A fitted model's guesses for real and hypothetical materials (not first-principles results).

| crystal | space group | theory | remark | result |
|---|---|---|---|---|
| non-crystalline SiTeTiOx (Si:Te:Ti = 76:16:8) | - | ML-r²SCAN+rVV10 | a learned potential made the glass | average cation coordination 4.04 |
| monoclinic La₂P₄O₁₃ | C2/m, monoclinic | ML-r²SCAN | - | hole density-of-states effective mass 7.7 m_e |